Surrogate-model predictions

compound; functional; remark; work of separation (WoS) [J/m²]
FePt(001)/PtSn(10-10); ML-r2SCAN+rVV10; -; 2.8
P63/mmc Ta2AlC(0001) on P-6m2 GaSe(0001); ML-r2SCAN+rVV10; this method failed a lab check: work of separation; 1.5